Surrogate-model predictions

Compound & Space group & Case & Method & Remark & Result \\
\hline
cubic indium phosphide & #216 & P antisite on the In site neighboring a F-on-P substitution & ML-estimated HSE06 hybrid DFT & - & E_bind (positive = bound) for neutral defects 1.83 eV \\
β-silicon nitride & - & interstitial vanadium atom neighboring a Sb-on-Si substitution & ML-estimated HSE06 hybrid DFT & - & E_bind (positive = bound) for Sb_Si^{+} + vanadium_i^{+} -> (Sb_Si–vanadium_i)^{2+} -0.32 eV \\
wurtzite aluminum nitride & #186 & interstitial C atom neighboring a Be-on-Al substitution & ML-HSE06 hybrid DFT & shallow levels aren't counted & transition level ε(−/0) measured from the VBM 3.24 eV \\
ferroelectric orthorhombic hafnium oxide & - & Hf-site vacancy neighboring a W-on-Hf substitution & ML-HSE06 hybrid DFT & shallow levels aren't counted & transition level ε(8−/5−) measured from the VBM 5.62 eV \\
diamond cubic silicon & #227 & interstitial Cr atom neighboring substitutional Ag & ML-estimated HSE06 hybrid DFT & - & E_bind (positive = bound) for Fermi energy at the valence band edge 0.87 eV \\
α-quartz SiO2 & P3221 & Be on Si's site next to interstitial H & estimated HSE06 hybrid DFT & shallow levels aren't counted & transition level ε(−/0) measured from the VBM 1.57 eV \\
zinc-blende gallium arsenide & - & Zn-on-Ga substitution neighboring a Li-on-Ga substitution & surrogate HSE06 hybrid DFT & - & E_bind (positive = bound) for neutral defects 0.22 eV \\
C-type yttrium oxide & - & Mg-on-Y substitution neighboring a La-on-Y substitution & ML-predicted HSE06 hybrid DFT & shallow levels aren't counted & transition level ε(0/+) measured from the VBM 0.92 eV \\
zinc-blende ZnTe & - & diffusion of interstitial Mo, q=+3 & ML-HSE06 hybrid DFT & - & migration barrier 1.51 eV \\
wurtzite zinc oxide & - & Zn-site vacancy neighboring a C-on-Zn substitution & ML-HSE06 hybrid DFT & shallow levels aren't counted & transition level ε(+/2+) measured from the VBM 0.09 eV \\
CaF2 (calcium fluoride) & #225 & interstitial Be atom neighboring a Mg-on-Ca substitution & ML-predicted HSE06 hybrid DFT & - & E_bind (positive = bound) for Mg_Ca^{0} + Be_i^{2+} -> (Mg_Ca–Be_i)^{2+} 0.53 eV \\
zinc-blende gallium phosphide & - & diffusion of interstitial N, q=+1 & ML-predicted HSE06 hybrid DFT & - & migration barrier 1.54 eV \\
wurtzite gallium nitride & #186 & Zn-on-Ga substitution neighboring a Cd-on-Ga substitution & estimated HSE06 hybrid DFT & shallow levels aren't counted & transition level ε(0/+) measured from the VBM 0.08 eV \\
rutile titanium dioxide & #136 & Ba-on-Ti substitution neighboring an Al-on-Ti substitution & surrogate HSE06 hybrid DFT & shallow levels aren't counted & transition level ε(3−/−) measured from the VBM 1.26 eV \\
4H-silicon carbide & - & migration of the F_Si–V_Si pair, q=-1 & ML-predicted r2SCAN meta-GGA & - & migration barrier 6.01 eV \\
monoclinic zirconia & - & Sn-on-Zr substitution neighboring a Ga-on-Zr substitution & ML-HSE06 hybrid DFT & - & E_bind (positive = bound) for Ga_Zr^{-} + Sn_Zr^{0} -> (Ga_Zr–Sn_Zr)^{-} 0.17 eV \\